Estimates for ideal, clean interfaces

We ran estimated r²SCAN+rVV10 on TaN (10-10) (P-62m) on an orthorhombic RuAs2 (010) substrate (remark: this method failed a lab check: work of separation) and found that its work of separation (WoS) is 3.3 J/m².

We ran estimated r²SCAN+rVV10 on cubic YZn (100) on a tetragonal MoO2 (001) substrate and found that its work of separation (WoS) is 3.9 J/m².